| Compound | Symmetry | System | Method | Result |
|---|---|---|---|---|
| In2MoO3 | P3 | (01-12) surface | ML-r2SCAN | γ_surf 0.45 J m-2 |
| K1 Na3 O28 Si8 Ta4(111̄) slab | P1 | - | an ML model of the study of adsorption in HSE06+D4 (starting from r²SCAN's structures) | energy change on sulfur adsorption using the HSE06 hybrid functional with Grimme's D4 dispersion 0.02 eV |